Machine-learning estimates for real and hypothetical materials.

## amorphous SiO2/HfO2 with an oxide layer of 50% Ag and 50% Y
ML-r²SCAN results
remark: a learned potential made the glass; this method failed a lab check; the HfO2 is largely crystalline
threshold-voltage change (ΔVTH): -0.86 V